TiPt₂Cu (I4/mmm, no. 139) | ML-r²SCAN+rVV10 | shear modulus: 99 GPa
CaAgScS₃ (P2₁/m, no. 11) | ML-r²SCAN+rVV10 | bulk modulus: 63 GPa
amorphous Ge60Ta18Sr16V6 oxynitride with 14% N | an ML model of a learned potential | density: 4.65 g/cm³
Co₂O (010) (Cmcm, no. 63) | ML-r²SCAN+D4 | work function: 4.97 eV
PbSe (Fm3̄m, no. 225), lithium substitutional on lead, in the growth that favours it most | ML-r²SCAN+rVV10 with HSE06 band edges (remark: further charges may be stable) | formation energy with Fermi level in mid gap: -0.18 eV
amorphous P95Zr3Sn2 oxide | ML-r2SCAN (remark: a learned potential made the glass) | static dielectric constant: 5.62
LiNi₂B₂ (P4/mbm, no. 127) | ML-PBEsol | estimated band gap: 0.00 eV
MgLaFeTiO₆ (Pc, no. 7) | ML-HSE06 | estimated band gap: 3.67 eV
NaTb3ZnBi2Se9 (Cmcm) | ML-r2SCAN | shear modulus: 22.8 GPa
Rb₃TaSe₄ (Pnma, no. 62), barium substitutional on rubidium | ML-r²SCAN+rVV10 with HSE06 band edges (remark: further charges may be stable) | transition level above valence band (+1/0): 2.46 eV
LaDyHf₄Ni₂S₁₁ (001) (P1, no. 1) | ML-r²SCAN+rVV10 (remark: 4f levels left out) | ionization energy: 4.53 eV
SrY₂Si₃O₁₀ (P1̄, no. 2) | ML-r²SCAN+rVV10 | energy of formation: -3.48 eV/atom